Estimated by a model fitted to DFT

With surrogate r2SCAN+rVV10, we obtain for A15 W(100) on top of cubic PrN(100) (remark: this method failed a lab check: work of separation) a work of separation of 3.38 J/m².
Calculations on cubic TaN(100) on top of B2 PrCd(100) with surrogate r2SCAN+rVV10 yield a work of separation of 2.04 J/m².
With surrogate r2SCAN+rVV10, we obtain for rhombohedral perovskite LaCuO3(01-12) on top of bcc Cr(100) a work of separation of 6.05 J/m².
With surrogate r2SCAN+rVV10, we obtain for hexagonal HfB2(11-20) on top of fcc Cu(100) a work of separation of 3.79 J/m².